Surrogate-model predictions

P4/mbm Ta3B2(100)/F-43m BeSe(110) / surrogate r2SCAN+rVV10 (remark: this method failed a lab check: work of separation) / work of separation 1.45 J/m²
P63/mmc BN(0001)/R-3m KErTe2(0001) / surrogate r2SCAN+rVV10 / work of separation 0.2 J/m²
Pbcn FeAl3Si2(001)/Cmcm CrB(010) / surrogate r2SCAN+rVV10 / work of separation 5.06 J/m²
Cu(001) on a TiSi2(111) (C49 type) substrate / surrogate r2SCAN+rVV10 (remark: this method has passed no lab check, and failed one on pairs that react) / work of separation 2.88 J/m²
R-3m Ti5Al2C3(0001)/R-3c FeBO3(0001) / surrogate r2SCAN+rVV10 (remark: this method failed a lab check: work of separation) / work of separation 3.52 J/m²
Fd-3m HfMo2(111)/P63/mmc Ti3AlC2(0001) / surrogate r2SCAN+rVV10 / work of separation 5.34 J/m²
Pnma NiSi(001)/Pm-3m PrMg(100) / surrogate r2SCAN+rVV10 / work of separation 3.02 J/m²
Cu3Au(111) on a rutile-type MgF2(101) substrate / surrogate r2SCAN+rVV10 (remark: this method failed a lab check: a work of adhesion's change between two substrates) / work of separation 0.63 J/m²
Ru(0001) on a Si-terminated 312 MAX-type Ti3SiC2(0001) substrate / surrogate r2SCAN+rVV10 (remark: this method has passed no lab check, and failed one on pairs that react) / work of separation 5.06 J/m²
Pm-3m MgPd(111)/Pm-3m VTc(100) / surrogate r2SCAN+rVV10 / work of separation 3.74 J/m²
Ba(110) on an anti-rutile-type Ti2N(110) substrate / surrogate r2SCAN+rVV10 (remark: this method has passed no lab check, and failed one on pairs that react) / work of separation 1.69 J/m²
P21/c Ag2SiS3(10-1)/Fm-3m CdF2(111) / surrogate r2SCAN+rVV10 / work of separation 0.53 J/m²